Q: What does ML-r²SCAN+rVV10 give for a neutral vacant sulfur site in orthorhombic Mg3Fr2S4 (Ibam) (S-rich chemical potentials)?
A: The formation energy is 4.62 eV.

Q: What does ML-r²SCAN give for a neutral P vacancy in Cu3PTe4 (Pmn21) (P-rich)?
A: The formation energy is 1.18 eV.

Q: What does ML-HSE06 give for the (10-1) surface of CoAs2Te2O10 (P-1) (from the bulk band edges)?
A: The ionization energy is 6.98 eV.

Task: estimate the ML-r²SCAN+rVV10 result for In2S3(001) on a ZrS3(001) substrate (remark: this method failed a lab check).
Answer: work of separation 0.26 J/m²

Q: What does ML-r²SCAN give for an isolated Zr impurity in ω-Hf?
A: The heat of solution from its element is 0.09 eV.

Q: What does ML-HSE06 give for the (33-1) surface plane of monoclinic CrO2 (C2) (from the bulk band edges)?
A: The ionization energy is 7.78 eV.

Task: estimate the ML-r²SCAN+rVV10 result for monoclinic MgBa3Ge5Te9 (P2_1).
Answer: hole mass 0.93 m_e

Task: estimate the ML-r²SCAN+rVV10 result for a-Sb14B10Te76 (at.%) (remark: a learned potential made the glass).
Answer: formation energy 0.04 eV/atom

Q: What does ML-r²SCAN+rVV10 with HSE06 band edges give for Cu(001) bonded to delafossite-structured CuAlO2(01−12)?
A: The electron barrier is 1.65 eV.

Task: estimate the ML-HSE06 result for the (010) surface plane of α-V2Zn3O8 (from the bulk band edges).
Answer: ionization energy 8.72 eV

Q: What does ML-r²SCAN+rVV10 with HSE06 band edges give for TiAl(101) bonded to ilmenite-structured ZnTiO3(0001)?
A: The electron barrier is 0.84 eV.

Task: estimate the ML-r²SCAN result for rhombohedral Au3Ca4 (R-3m).
Answer: formation energy -0.73 eV/atom